Surrogate-model predictions

Crystal  Space group  System  Method  Remark  Result
rhombohedral LaAlO3  R-3c  nearest-neighbor pair of a Zn_Al substitution and Mg replacing an Al atom  ML-predicted HSE06  shallow levels aren't counted  ε(-1/-2) measured down from the conduction band edge 4.45 eV
rock-salt ZrN  -  B interstitial  surrogate r2SCAN  -  migration energy 1.7 eV
wurtzite GaN  -  C interstitial adjacent to a single N interstitial  ML-estimated HSE06  -  binding energy (positive if they attract) (C_i(0) + N_i(+1) → C_i–N_i(+1)) 2.82 eV
silicon  -  1NN complex of an extra O atom between lattice sites with interstitial Co  surrogate HSE06  shallow levels aren't counted  thermodynamic charge transition level (+1/0) from the valence band 1.11 eV